Estimated by a model fitted to DFT

Compound	Theory	Remark	Work of separation W_sep [J/m^2]
KYS2(10-14) (R-3m)/Ba2CaWO6(110) (I4/m)	surrogate r2SCAN+rVV10	-	1.3
VTc(100) (Pm-3m)/PbF4(001) (I4/mmm)	surrogate r2SCAN+rVV10	this method failed a lab check: work of separation	7
Nb3S4(10-10) (P63/m)/CuBr(110) (F-43m)	surrogate r2SCAN+rVV10	this method failed a lab check: work of separation	1
Pnma Co2Si(001) on P42/mnm SnO2(101)	surrogate r2SCAN+rVV10	this method failed a lab check: work of separation	2.3
MgO(100) (Fm-3m)/NaO(10-10) (P-62m)	surrogate r2SCAN+rVV10	-	1
RuAl(100) (Pm-3m)/NbGe2(0001) (P6222)	surrogate r2SCAN+rVV10	-	5.2
VN(100) (Fm-3m)/Ti4O5(100) (I4/m)	surrogate r2SCAN+rVV10	-	2.2
Co(0001) (P63/mmc)/Hf2Si(101) (I4/mcm)	surrogate r2SCAN+rVV10	-	3.8
CuAlS2(110) (I-42d)/InP(110) (F-43m)	surrogate r2SCAN+rVV10	-	0.5
InSe(0001) (P63/mmc)/CdCl2(0001) (R-3m)	surrogate r2SCAN+rVV10	-	0.2
PbF2(110) (Fm-3m)/SrSnO3(001) (Pnma)	surrogate r2SCAN+rVV10	-	1
Fm-3m LaSe(100) on Pnma Sr2Sn(001)	surrogate r2SCAN+rVV10	this method failed a lab check: work of separation	0.8
VN(100) (Fm-3m)/CaPdF6(01-12) (R-3)	surrogate r2SCAN+rVV10	this method failed a lab check: work of separation	2.8
ZrSiS(001) (P4/nmm)/CsPbBr3(110) (Pm-3m)	surrogate r2SCAN+rVV10	this method failed a lab check: work of separation	0.2
V3Sn(100) (Pm-3n)/NbRh3(100) (Pm-3m)	surrogate r2SCAN+rVV10	-	4.7
Fm-3m Ni(111) on Fm-3m Ag(111)	surrogate r2SCAN+rVV10	-	2.8
R-3m Bi(01-12) on Pm-3m NbO(100)	surrogate r2SCAN+rVV10	-	2.3
Cmcm Hf3AlN(001) on Pm-3m NdB6(111)	surrogate r2SCAN+rVV10	-	2.6
HfGeTe4(010) (Cmc21)/CdZnTe2(100) (P-4m2) [zincblende (110)]	surrogate r2SCAN+rVV10	-	0.2
P6/mmm YB2(11-20) on P4/mmm MnAl(201)	surrogate r2SCAN+rVV10	-	3
YCu5(10-10) (P6/mmm)/Cu2CdGeS4(010) (Pmn21)	surrogate r2SCAN+rVV10	this method failed a lab check: work of separation	1.9
BaAu2P4(001) (Fddd)/TiO2(101) (I41/amd)	surrogate r2SCAN+rVV10	-	0.7
Al(111) on VC(110) (rock salt structure)	surrogate r2SCAN+rVV10	this method has passed no lab check, and failed one on pairs that react	3.6
P63/mmc Ta2GaC(0001) on Immm LiC(011)	surrogate r2SCAN+rVV10	this method failed a lab check: work of separation	2.6
Pm-3n Mo3Ga(111) on Fm-3m ThN(111)	surrogate r2SCAN+rVV10	-	3.8
Pt(111) (Fm-3m)/TbN(100) (Fm-3m)	surrogate r2SCAN+rVV10	this method failed a lab check: work of separation	2.7
Zr5Si3(10-10) (P63/mcm)/FePt(001) (P4/mmm)	surrogate r2SCAN+rVV10	-	4.9
ZnF2(110) covered by Re(0001)	surrogate r2SCAN+rVV10	this method failed a lab check: a work of adhesion's change between two substrates	0.8
La2BiO2(101) (I4/mmm)/Ta3N5(001) (Cmcm)	surrogate r2SCAN+rVV10	this method failed a lab check: work of separation	1.5
P4/mbm Nb3Si2(110) on C2/m TaSb2(10-1)	surrogate r2SCAN+rVV10	-	3.2
Mo3B2(100) (P4/mbm)/CsGeI3(11-20) (R3m)	surrogate r2SCAN+rVV10	this method failed a lab check: work of separation	1.8
AlTi4N3(0001) (P63/mmc)/NbN(10-12) (P-6m2)	surrogate r2SCAN+rVV10	-	4.9